Estimated by a model fitted to DFT

According to ML-r2SCAN+rVV10, the LuMg(110)/YAg(110) interface has a work of separation of 2.49 J/m².
According to ML-r2SCAN+rVV10, the ZrTe3(001)/Pd(111) interface has a work of separation of 1.8 J/m².
At the ML-r2SCAN+rVV10 level, the BeS(110)/Sr3SiO(001) interface shows a work of separation of 0.7 J/m².
According to ML-r2SCAN+rVV10, the InBr(010)/BeSiN2(100) interface has a work of separation of 1.11 J/m².
At the ML-r2SCAN+rVV10 level, the Nb(100)/TaRu(111) interface shows a work of separation of 4.71 J/m².
At the ML-r2SCAN+rVV10 level, Pnma CoB(001) on Pm-3m HfIr3(100) shows a work of separation of 4.9 J/m².
At the ML-r2SCAN+rVV10 level, the Mo2GaC(0001)/HfMo2(111) interface shows a work of separation of 6.32 J/m².
At the ML-r2SCAN+rVV10 level, the Ce(001)/C-terminated tungsten carbide-type WC(0001) interface (remark: this method has passed no lab check, and failed one on pairs that react) shows a work of separation of 6.13 J/m².
According to ML-r2SCAN+rVV10, the ScSi(001)/Al6Ge5(10-11) interface (remark: this method failed a lab check: work of separation) has a work of separation of 2.09 J/m².
At the ML-r2SCAN+rVV10 level, the Zr3Te(110)/CaZrO3(100) interface (remark: this method failed a lab check: work of separation) shows a work of separation of 2.14 J/m².
At the ML-r2SCAN+rVV10 level, the K2PdCl4(100)/NaErS2(0001) interface shows a work of separation of 0.79 J/m².
At the ML-r2SCAN+rVV10 level, P63/mmc Ti2GaN(10-10) on Fm-3m LiBr(110) (remark: this method failed a lab check: work of separation) shows a work of separation of 0.44 J/m².
At the ML-r2SCAN+rVV10 level, the PrHg(111)/Pa(101) interface shows a work of separation of 2.43 J/m².
According to ML-r2SCAN+rVV10, Cmcm BaZnOS(011) on P-3m1 CaZn2P2(0001) has a work of separation of 0.81 J/m².
According to ML-r2SCAN+rVV10, the TiSi2(001) (Fddd)/NbSi2(0001) interface has a work of separation of 4.73 J/m².
According to ML-r2SCAN+rVV10, the tetragonal MoO2(001)/LaBO3(101) interface (remark: this method failed a lab check: work of separation) has a work of separation of 1.53 J/m².
At the ML-r2SCAN+rVV10 level, the TiRu(100)/RbI(110) interface (remark: this method failed a lab check: work of separation) shows a work of separation of 0.71 J/m².
At the ML-r2SCAN+rVV10 level, the WN(10-10)/LaBi(100) interface shows a work of separation of 1.43 J/m².
At the ML-r2SCAN+rVV10 level, the LaCd(100)/Nb2Se3(10-1) interface shows a work of separation of 1.88 J/m².
At the ML-r2SCAN+rVV10 level, the Be(0001)/spinel-type MgAl2O4(001) interface (remark: this method failed a lab check: a work of adhesion's change between two substrates) shows a work of separation of 0.65 J/m².
According to ML-r2SCAN+rVV10, the TiN(100)/VFeSb(100) interface (remark: this method failed a lab check: work of separation) has a work of separation of 2.31 J/m².
At the ML-r2SCAN+rVV10 level, Pm-3m RuAl(110) on R-3m TlBiTe2(01-12) (remark: this method failed a lab check: work of separation) shows a work of separation of 1.69 J/m².
According to ML-r2SCAN+rVV10, the Mo3Si(100)/Mo(110) interface has a work of separation of 4.73 J/m².
According to ML-r2SCAN+rVV10, the YZn(110)/InF3(0001) interface (remark: this method failed a lab check: work of separation) has a work of separation of 2.35 J/m².